Q: What does ML-r2SCAN+rVV10 give for In2SbP [P-4m2]?
A: The ΔE_f is -0.23 eV atom⁻¹.

Q: What does ML-DFT (r2SCAN) give for Hf2CuNi9Ge2Os21 [#47]?
A: The ΔE_f is 0.02 eV atom⁻¹.